Surrogate-model predictions

formula	functional	remark	work of separation [J/m²]
Ir(001) on N-ended Ta2N(11−21) (ε-Fe2N structure)	ML-predicted r²SCAN+rVV10	this method has passed no lab check, and failed one on pairs that react	3.89
Fm-3m Ir(111)/I4/mcm Zr2Si(101) stack	ML-predicted r²SCAN+rVV10	-	4.9
Fm-3m AgBr(100)/Pnma LaInO3(001) stack	ML-predicted r²SCAN+rVV10	-	0.77
Pnma MoO3(100)/P4/nmm TmOI(001) stack	ML-predicted r²SCAN+rVV10	-	0.21